Estimates from a network trained on simulations (not calculations).

| crystal | symmetry | system | functional | remark | result |
|---|---|---|---|---|---|
| monoclinic Be5 Cl6 F6 Na2 | C2/m, #12 | - | ML-r²SCAN+U | - | predicted band gap E_g 6.31 eV |
| VIr/CdTe(110) Schottky junction | - | - | ML-r²SCAN | - | interfacial energy 1.45 J m⁻² |
| orthorhombic Rb4P2Se6·4H2O | Pnnm, #58 | neutral vacant hydrogen site, H-rich | ML-r²SCAN | - | defect formation energy 1.49 eV |
| orthorhombic ordered Mg0.75Zn0.25O | Cmmm, #65 | - | ML-r²SCAN | - | electronic dielectric constant 3.34 |
| Au(111) contact on CuInS2(101) | - | - | ML-r²SCAN+rVV10 with HSE06 band edges | this method failed a lab check | Φ_Bn 0.42 eV |
| rhombohedral Hf2 Sb1 Se2 | R-3m, #166 | (10-14) surface plane | ML-r²SCAN+rVV10 | - | electron work function 4.25 eV |
| Mo(110) deposited on LiYF4(112) (scheelite type) | - | - | ML-r²SCAN+rVV10 with HSE06 band edges | - | Φ_Bn 3.74 eV |
| monoclinic Ca1 Te4 U1 | C2/m, #12 | - | ML-r²SCAN+rVV10 | - | formation enthalpy -1.10 eV per atom |
| crystalline CdRu/amorphous SiO2 stack | - | - | ML-r²SCAN | a learned potential made the glass; this method failed a lab check | WF_eff 4.03 eV |
| trigonal Mg1 O6 Ta2 | P-31m, #162 | - | ML-HSE | - | electronic dielectric constant 4.04 |
| Ti3Ga/InGaAs2(001) Schottky junction | - | - | ML-r²SCAN with HSE06 band edges | this method failed a lab check | Φ_Bn -0.13 eV |
| monoclinic C6H8Cl8O4Mn | P21, #4 | - | ML-HSE | - | predicted band gap E_g 4.92 eV |
| CuGeH4Cl2 | P1 | (001) surface | ML-r²SCAN | - | surface energy 0.03 J m⁻² |
| amorphous Ga59Al21Ta14Cu6 oxide | - | - | ML-r²SCAN | a learned potential made the glass | static relative permittivity 11.8 |
| triclinic Fe1 Nb2 O7 | P1, #1 | - | ML-r²SCAN+U | - | formation enthalpy -2.39 eV per atom |
| rhombohedral Ba1 Cs2 F24 Fe6 Ni1 | R-3, #148 | 300 K | ML-r²SCAN+U | - | phonon thermal conductivity of the isotopically pure crystal 1.44 W/m·K |
| amorphous Si77Hf13Ga10 oxide | - | - | ML-r²SCAN+rVV10 | a learned potential made the glass | Young's modulus (Y) 68 GPa |
| amorphous Y42Ba30Hf28 oxide | - | - | ML-r²SCAN+rVV10 | a learned potential made the glass | formation energy -3.61 eV per atom |
| orthorhombic Ba4 Ge3 Ni4 Pt1 Sr12 | Amm2, #38 | - | ML-r²SCAN | - | Drude plasma energy ħΩ_p 1.34 eV |
| tetragonal Ga1 Mg2 Ni1 | P4/mmm, #123 | (1 1 1) surface plane | ML-RPBE | - | RPBE ΔE_ads(*H) -0.32 eV |
| BN | P63mc | C on N's site | an ML model of the study of a defect (r²SCAN+rVV10, against HSE06's band edges, with one trapped carrier's self-interaction removed) | further charges may be stable | defect formation energy at mid-gap under the most favorable growth conditions 0.18 eV |
| monoclinic Bi2 Na3 S6 Y1 | C2/m, #12 | - | ML-r²SCAN+rVV10 | - | formation enthalpy -1.32 eV per atom |
| amorphous Si88W12 oxide | - | - | ML-r²SCAN with HSE06's shift | a learned potential made the glass; this method failed a lab check | predicted E_Tauc 5.09 eV |
| Al3Sc(111) on Ta3N5(110) (pseudobrookite structure) | - | - | ML-r²SCAN+rVV10 with HSE06 band edges | - | Φ_Bn 0.24 eV |